Properties predicted by machine learning for known or invented materials (not simulated directly):

1. Sr4CrP2Ru5Rh6 (001) surface (space group Amm2): ML-r2SCAN electron work function 2.21 eV
2. MgFeP2O7 (space group P-1): ML-HSE06 high-frequency dielectric constant 2.79
3. amorphous gallium-aluminum-tellurium (9 at.% Ga, 8 at.% Al and 83 at.% Te): ML-r²SCAN+D3 (remark: a learned potential made the glass) estimated electronic band gap ignoring tail states 0.94 eV
4. SrLa2ScSe4 (space group P2/m): ML-r²SCAN+rVV10 G 37.7 GPa
5. Mg4Ti3O10 (space group C2): ML-r²SCAN+U hole effective mass 4.3 m_0
6. In2Ge2O7 (010) (C2/m) on top of PbS (111) (Fm-3m), fit 2: ML-r²SCAN+rVV10 with HSE06 band edges hole barrier from the film into the substrate -3.38 eV
7. Ga2Ir (332) surface (space group I4/mcm): ML-r2SCAN electron work function 4.48 eV
8. bismuth in copper at 500 K: ML-r2SCAN free energy of solute segregation to grain boundaries -1.04 eV
9. η-carbide-type W3Fe3N (100) surface: ML-r2SCAN r²SCAN ΔE_ads(O) -1.97 eV
10. TiHfGaC (space group P63mc): ML-r2SCAN bare plasma frequency ωpl 3.86 eV
11. MgYO(BO3) (space group Pnma), (101)-oriented surface: ML-r2SCAN surface energy per unit area 1.07 J/m²
12. amorphous indium-germanium-tellurium-selenium (4 at.% In, 6 at.% Ge, 11 at.% Te and 79 at.% Se): ML-r2SCAN (remark: a learned potential made the glass) static relative permittivity εr 12.4